A fitted model's guesses for real and hypothetical materials (not calculations)

ML-r2SCAN run on monoclinic RaLa2TiAg2F14 (P2/m, no. 10) finished: estimated least direct gap slope with log volume = 2.5 eV
ML-r²SCAN shifted to the HSE06 gap run on Ni2Nb2O7 (P-1) finished: efficiency of an ideal solar cell 0.5 μm thick by direct absorption = 0 %
ML-r²SCAN+rVV10 run on Ac2NiSiI2 (P3m1) finished: hole density of states mass = 3.8 m_e
ML-r²SCAN+U run on CaMn3Ga2WO12 (P312) finished: minimum lattice thermal conductivity = 1.4 W/(m K)
ML-r2SCAN run on monoclinic Sr2Ba3Al (Cm, no. 8) finished: transverse sound speed = 1.5 km/s
ML-r²SCAN+rVV10 run on R-3m MoB2(10-14) on Fm-3m Na2O(110) finished: shortest distance across = 1.5 Å
ML-r²SCAN+rVV10 run on Hf7ZrBi16Rh8 (P3m1) finished: permittivity at 633 nm (ε1) = 6
ML-r2SCAN run on Hf2Ta4VW6 (Cm) finished: density = 17 g/cm³
ML-r²SCAN+U run on cubic K2CoF6 (Fm-3m, no. 225), at 300 K finished: lattice thermal diffusivity = 0.6 mm²/s
ML-r2SCAN run on Bi2Au2Pd (P4/mbm) finished: interband ε2 (0.5 eV) = 76
ML-r2SCAN run on Hf7Ti2Mn3Pd2Au18 (P-6m2) finished: Debye temperature = 227 K
ML-r2SCAN run on LaZnGaO (P4/nmm) finished: interband ε2 (0.75 eV) = 13
ML-r²SCAN+rVV10 run on trigonal MgCl2(0001) on chalcopyrite CuBS2(103) finished: shortest distance across = 3.3 Å
ML-r2SCAN run on SiTa3C (Pm-3m) finished: vibrational free energy (1000 K) = -322 meV/atom
ML-r2SCAN run on rhombohedral Zn3SiSnIrRu10 (R3m, no. 160) finished: absorption of a small sphere in water (400 to 700 nm) = 8.9 μm²/μm³
ML-HSE06 run on orthorhombic CsCu2VS4 (Ama2, no. 40), vanadium on the Cu site (remark: further charges may be stable) finished: transition level below conduction band (+1/0) = 1.2 eV
ML-r2SCAN run on orthorhombic MgCuIr2 (Pmmm, no. 47) finished: interband ε2 (2 eV) = 20
ML-r2SCAN run on monoclinic VZn2Al8 (C2/m, no. 12) finished: reflectance (dip in reflectance) = 69 %
ML-r2SCAN run on monoclinic Bi3Te2SeI3O18 (P2_1/c, no. 14), at 300 K finished: lattice thermal conductivity = 0.9 W/(m K)
ML-r²SCAN+rVV10 run on Sr3AtS4 (I4/mmm) finished: mean interband ε2 from 800 to 2500 nm = 0
ML-r2SCAN run on tetragonal AuMg2CoGe (P4/mmm, no. 123) finished: states at the Fermi level = 0.30 per eV per atom
ML-r2SCAN run on rhombohedral Fe3Rh2 (R-3m, no. 166) finished: resistivity times mean free path = 12 ×10⁻¹⁶ Ω m²
ML-HSE06 + SOC run on InAs0.6875P0.3125/Al0.3125Ga0.6875Sb, (001) orientation, at the in-plane lattice constant of GaSb finished: estimated second layer's gap = 1.0 eV
ML-r2SCAN run on Ca2RuTaO6 (P21/c) finished: volume = 12 Å³/atom